# Surrogate-model predictions for possibly hypothetical materials (not first-principles results)

At the ML-r2SCAN+rVV10 level, the (101) surface of Be3Zn3P4 (space group Pm) shows an ionization energy of 4.77 eV.
At the ML-HSE06 level, Y7H2O7F5 (space group C2/m) shows an estimated E_gap of 5.24 eV.